Compound & Space group & Method & Maximum spin moment within an atomic sphere [μ_B] \\
\hline
orthorhombic bismuth aluminum ruthenium sulfide (Bi2AlRuS8) & Cmmm & ML-r²SCAN+U & 0.62 \\
tetragonal Co-Mo-Pd-Pt compound CoMo4PdPt & I-4m2 & ML-DFT-r2SCAN & 1.77 \\